Surrogate-model predictions

According to ML-hybrid DFT (HSE06), Be on Al's site next to interstitial Fe in wurtzite AlN [P63mc] (remark: shallow levels aren't counted) has a charge-state transition level (3+/2+) referenced to the VBM of 0.04 eV.
According to ML-hybrid DFT (HSE06), a nearest-neighbor Y_Hf–O_i pair in monoclinic hafnium(IV) oxide [P21/c] (remark: shallow levels aren't counted) has a charge-state transition level (1-/3-) referenced to the VBM of 2.69 eV.
At the surrogate hybrid DFT (HSE06) level, a nearest-neighbor Nb_La–P_O pair in A-lanthanum sesquioxide (remark: shallow levels aren't counted) shows a charge-state transition level (1-/2-) referenced to the VBM of 5.03 eV.
According to ML-hybrid DFT (HSE06), La on Zr's site next to O on Hf's site in HfZrO4 [Pc] (an ordered alloy) (remark: shallow levels aren't counted) has a charge-state transition level (5-/6-) referenced to the VBM of 5.37 eV.
At the estimated hybrid DFT (HSE06) level, a nearest-neighbor Be_Si–Sc_C pair in 4H-carborundum (remark: shallow levels aren't counted) shows a charge-state transition level (2+/1+) referenced to the VBM of 0.33 eV.
At the ML-estimated hybrid DFT (HSE06) level, Ni on Sc's site next to interstitial H in cubic Sc2O3 [Ia-3] (remark: shallow levels aren't counted) shows a charge-state transition level (0/2-) referenced to the VBM of 4.12 eV.
At the ML-hybrid DFT (HSE06) level, interstitial Cu next to interstitial Li in α-quartz SiO2 [P3221] (remark: shallow levels aren't counted) shows a charge-state transition level (3+/2+) referenced to the VBM of 0.89 eV.
At the surrogate hybrid DFT (HSE06) level, a nearest-neighbor Si_Al–Co_i pair in θ-aluminum(III) oxide (remark: shallow levels aren't counted) shows a charge-state transition level (2+/1+) referenced to the VBM of 4.74 eV.
According to ML-estimated hybrid DFT (HSE06), a nearest-neighbor Hf_Zn–Sn_Zn pair in wurtzite zinc monoxide [P63mc] (remark: shallow levels aren't counted) has a charge-state transition level (3+/2+) referenced to the VBM of 1.59 eV.
At the estimated hybrid DFT (HSE06) level, bromine at the arsenic position paired with silicon at the gallium position in gallium arsenide (remark: shallow levels aren't counted) shows a charge-state transition level (1+/1-) referenced to the VBM of 1.26 eV.
According to estimated hybrid DFT (HSE06), Au on Si's site next to Cd on Ge's site in zinc-blende SiGe [F-43m] (an ordered alloy) (remark: shallow levels aren't counted) has an acceptor ionization energy (0/1-) of 0.25 eV.
At the estimated hybrid DFT (HSE06) level, Mg on Zr's site next to interstitial O in monoclinic ZrO2 [P21/c] (remark: shallow levels aren't counted) shows a charge-state transition level (0/2-) referenced to the VBM of 1.75 eV.
At the surrogate hybrid DFT (HSE06) level, a nearest-neighbor Hf_Mg–Na_i pair in rock-salt magnesium monoxide (remark: shallow levels aren't counted) shows a charge-state transition level (2+/1+) referenced to the VBM of 5.17 eV.
According to estimated hybrid DFT (HSE06), W on Y's site next to interstitial Na in cubic Y2O3 [Ia-3] (remark: shallow levels aren't counted) has a charge-state transition level (1-/2-) referenced to the VBM of 5.4 eV.
According to ML-estimated hybrid DFT (HSE06), Zr on Al's site next to interstitial Ni in zinc-blende AlAs [F-43m] (remark: shallow levels aren't counted) has an acceptor ionization energy (0/1-) of 1.98 eV.
At the ML-estimated hybrid DFT (HSE06) level, Se on Si's site next to interstitial Na in diamond cubic Si [Fd-3m] (remark: shallow levels aren't counted) shows a charge-state transition level (2+/1+) referenced to the VBM of 0.21 eV.